Formula  Symmetry  System  Theory  Remark  Result
fcc Ti  -  Mg at infinite dilution  ML-r²SCAN  -  heat of solution from its element 0.55 eV
In2Ir2O7  Fd-3m  neutral In vacancy, In-rich  ML-r²SCAN  -  defect formation energy 4.95 eV
FeAu8  I4/mmm  (112) surface  ML-r²SCAN  -  work function 5.01 eV
crystalline ZrBa–amorphous ZrO2 interface, interfacial oxygen 4.5 nm⁻²  -  -  ML-r²SCAN  a learned potential made the glass; this method failed a lab check  effective work function 3.42 eV
Rb12Ni7AsSe16  C222  -  ML-r2SCAN+rVV10  -  plasma frequency 0.54 eV
CdCu2O4  Pmna  (010) surface, from the bulk band edges  ML-HSE  -  ionization energy 8.29 eV
AlSiAs3  Pnma  -  ML-r²SCAN  -  mean electron mass 0.31 m_e
NbP(103) (I4_1md)/SmSF(001) (P4/nmm)  -  -  ML-r2SCAN+rVV10 with HSE06 band edges  this method failed a lab check; 4f levels left out  electron barrier -0.02 eV
ZnSe(110) (F-43m) grown on CaGeN2(001) (I-42d)  -  -  ML-r2SCAN+rVV10 with HSE06 band edges  -  valence offset (film less substrate) 0.39 eV
Si1−xGex (x = 0.875)/Al0.5Ga0.5As0.3125Sb0.6875 heterojunction on GaAs(001)  -  -  ML-HSE06 with spin–orbit coupling  this method failed a lab check  electron barrier from the first layer into the second 0.06 eV
Sn(100)/Mg-ended aluminium diboride-type MgB2(0001) interface  -  -  ML-r2SCAN+rVV10  this method failed a lab check  work of separation 1.66 J/m²
K2TcN3  Cmcm  -  ML-r²SCAN  -  mean electron mass 0.60 m_e